# A fitted model's guesses for materials that may not exist (not first-principles results)

ML-r2SCAN+rVV10 with HSE06 band edges run on Cmcm ZrSi2(010)/F-43m InP(100) (remark: this method failed a lab check) finished: n-type SBH = 0.49 eV
ML-r2SCAN+rVV10 with HSE06 band edges run on Cmcm CaAg(010)/Pm-3m SrTiO3(100), coincidence cell 2 (remark: this method failed a lab check) finished: n-type SBH = 0.12 eV